Approximate values from a learned model for possibly hypothetical materials (not first-principles results)

According to ML-r2SCAN+rVV10, BaF2(110) with a NaI(100) overlayer (remark: this method failed a lab check) has a W_sep of 0.38 J m-2.

At the ML-r2SCAN+rVV10 level, ThTe(110) with a Ta2C(0001) overlayer, lattice match 3 (remark: this method failed a lab check) shows a W_sep of 2.76 J m-2.

At the ML-DFT-r2SCAN level, an amorphous SiO2/HfO2 stack with an oxide layer whose cations are 75% tin and 25% boron (remark: a learned potential made the glass; this method failed a lab check; the HfO2 is largely crystalline) shows a threshold voltage shift of -0.041 V.

At the ML-DFT-HSE06 level, SrHfSb6O18 in P1 (remark: without LO-TO splitting) shows a highest Γ-point phonon frequency of 874 1/cm.

According to ML-DFT-r2SCAN, Ra2La2Si4O13 in P-1 has a bulk modulus B0 of 82 GPa.

At the ML-r2SCAN+rVV10 level, the (001) facet of LiSr2SbTe in P4/nmm shows an ionization energy of 3.75 eV.

At the ML-r2SCAN with HSE06 band edges level, Mg_Y in LuY3O6 in C2 (in the growth limit that most favours this defect) (remark: further charges may be stable) shows a formation energy (EF = Eg/2) of 0.64 eV.

According to an ML model of a dielectric-dependent hybrid + spin-orbit coupling, the BaSnO3/K0.5Ag0.5Ta0.75Sb0.25O3 heterojunction, strained to CaZrO3 (001) (remark: this method failed a lab check) has a CBO (K0.5Ag0.5Ta0.75Sb0.25O3 relative to BaSnO3) of 0.76 eV.

At the ML-r2SCAN+rVV10 level, the (0001) facet of Y2SSe2 in R-3m shows an ionization energy of 6.96 eV.

According to ML-DFT-HSE06, K2SnO3 in C2/c (remark: without LO-TO splitting) has a highest Γ-point phonon frequency of 712 1/cm.

According to ML-r2SCAN+rVV10 with HSE06 band edges, monolayer Sb2Te3 on RhTe2 (remark: this method failed a lab check) has an n-type SBH of 0.24 eV.

At the ML-DFT-r2SCAN level, a-Al2O3 covered by Ru3Lu, with 2 O/nm² at the interface (remark: a learned potential made the glass; this method failed a lab check) shows an EWF of 4.07 eV.

According to ML-revTPSS, YMnCu4 in F-43m has an estimated VBM–CBM gap of 0.00 eV.

According to ML-DFT-HSE06, KTm2NbO6 in P2_1/c (remark: without LO-TO splitting) has a highest Γ-point phonon frequency of 794 1/cm.

According to ML-DFT-r2SCAN, the (14-50) surface of W6Tc7Ga in R-3 has a surface formation energy of 2.96 J m-2.

According to ML-r2SCAN+U, LiY4InO8 in Cmmm (remark: without LO-TO splitting) has a highest Γ-point phonon frequency of 661 1/cm.

At the ML-DFT-HSE06 level, the (010) surface of ScBr2F in Immm (from the bulk band edges) shows an ionization energy of 8.06 eV.

According to ML-DFT-r2SCAN, Na2RuOsO6 in P2_1/c has an intraband plasma frequency of 2.24 eV.

At the ML-r2SCAN+rVV10 with HSE06 band edges level, the ScNi2(100)/hexagonal MoS2(0001) contact (remark: this method failed a lab check) shows an n-type SBH of 0.60 eV.

According to an ML model of a dielectric-dependent hybrid + spin-orbit coupling, Sr0.5Pb0.5Zr0.25Ti0.75O3/La0.5Y0.5ScO3 on SrZr0.75Sn0.25O3(001) (remark: this method failed a lab check) has a CBO (La0.5Y0.5ScO3 relative to Sr0.5Pb0.5Zr0.25Ti0.75O3) of 2.63 eV.

At the ML-r2SCAN+rVV10 level, Fr4SrCdPo4 in I222 shows an electron band mass of 0.215 m_e.

According to an ML model of a learned potential, amorphous Si62Ta21Sc17 oxynitride with 25% N has a mass density (ρ) of 3.94 g/cm3.

At the ML-r2SCAN+rVV10 level, a Ta(110) coating on WSi-terminated W5Si3(110) (W5Si3 type) (remark: this method failed a lab check) shows a W_sep of 5.03 J m-2.

At the ML-DFT-r2SCAN level, MgO-Al2O3-La2O3 glass (molar ratio 75.8:16.8:7.5) (remark: a learned potential made the glass) shows an estimated electronic gap counting tail states of 3.67 eV.

At the ML-DFT-r2SCAN level, a neutral B vacancy in Y2V2GeB4Ru in Immm (B-rich) shows an E_f of 2.45 eV.

According to ML-DFT-r2SCAN, a-HfO2 covered by largely disordered Pb3Ti (remark: a learned potential made the glass) has a work per unit area to separate the interface without relaxation of 1.10 J m-2.

According to ML-r2SCAN+rVV10, a dilute Co solute in Sb in R-3m has a dissolution energy from the elemental solute of 1.56 eV.

According to ML-DFT-r2SCAN, CsInSnB3O8 in Pa-3 has a G of 27.7 GPa.

According to ML-DFT-r2SCAN, the (010) facet of K2Zn3ZrP4 in Ibam has a surface formation energy of 0.33 J m-2.

According to ML-DFT-r2SCAN, a Nb3Te contact on O-terminated diamond(100) has a γ_int of -3.90 J m-2.

According to an ML model of the study of adsorption in HSE06 (starting from r2SCAN's structures), the (10-12) surface of Zr2Pt3Ga in P63/mmc has an OH adsorption energy (HSE06) of -1.75 eV.

According to ML-r2SCAN+rVV10, TiO2-Bi2O3 glass (molar ratio 79.5:20.5) (remark: a learned potential made the glass) has a formation energy per atom (E_form) of -2.73 eV atom⁻¹.